| formula | space group | system | functional | remark | transition level above valence band (0/-1) [eV] |
|---|---|---|---|---|---|
| LiNb3O8 | Cmcm, orthorhombic | Li_Nb | ML-hybrid DFT (HSE06) | further charges may be stable | 2.16 |